Neural-network predictions for real and hypothetical materials.

Cs₂GeF₆ (P3̄m1) by ML-r²SCAN and HSE06 => intensity of the strongest IR band 738 km/mol
BiTi2O5 (Pbam) by ML-r²SCAN+U and HSE06 => intensity of the strongest IR band 2170 km/mol
KMo3Ge3Cl4 (P-31c) by ML-r²SCAN+U+rVV10 and r²SCAN+U => intensity of the strongest IR band 378 km/mol
SrBaNi(PO₄)₂ (P1̄) by ML-r²SCAN+U and HSE06 => intensity of the strongest IR band 1159 km/mol
CuP₃O₉ (Cc) by ML-r²SCAN and HSE06 => intensity of the strongest IR band 2284 km/mol
LiLaO₂ (I4₁/amd) by ML-r2SCAN => intensity of the strongest IR band 1287 km/mol
MnN₄H₈Br₂ (C2/m) by ML-r²SCAN+rVV10 and HSE06 => intensity of the strongest IR band 933 km/mol
RbK2Zn2F7 (I4/mmm) by ML-PBEsol+U => intensity of the strongest IR band 726 km/mol
Zn4SeO3 (P-43m) by ML-r2SCAN => intensity of the strongest IR band 2386 km/mol
As₈H₁₀CoN₁₂ (P1̄) by ML-r²SCAN+rVV10 and HSE06 => intensity of the strongest IR band 3902 km/mol
YReNSeF₂ (P4/n) by ML-r²SCAN+rVV10 and r²SCAN => intensity of the strongest IR band 1267 km/mol
Au2SbTiSe4 (I-4) by ML-r2SCAN => intensity of the strongest IR band 727 km/mol
MgV2O4 (P42/mbc) by ML-r2SCAN => intensity of the strongest IR band 1489 km/mol
KSr₃NiSn₃O₁₁ (Cm) by ML-r²SCAN+U and HSE06 => intensity of the strongest IR band 1821 km/mol
MgCd₂SeS₂ (Cc) by ML-r²SCAN+rVV10 and r²SCAN => intensity of the strongest IR band 297 km/mol
Si2BiSbS6 (Pbcm) by ML-r²SCAN+rVV10 and r²SCAN => intensity of the strongest IR band 1054 km/mol